Machine-learning estimates for real and hypothetical materials (not first-principles results):

ML-DFT-r2SCAN run on intermetallic Ca₂Au₄Ga₃ in Cmcm, orthorhombic finished: ρ_0 × λ = 18.5 ×10⁻¹⁶ Ω m²
ML-DFT-r2SCAN run on intermetallic Zr₁₂FeCu₃Au₂ in P1, triclinic finished: ρ_0 × λ = 25.2 ×10⁻¹⁶ Ω m²
ML-DFT-r2SCAN run on Ir₂AgSi (iridium silver silicide) in P2₁/c, monoclinic finished: ρ_0 × λ = 14.6 ×10⁻¹⁶ Ω m²
ML-r2SCAN+rVV10 run on ordered InSn₀.₅Ge₀.₅Se₂ in Cm, monoclinic finished: ρ_0 × λ = 193 ×10⁻¹⁶ Ω m²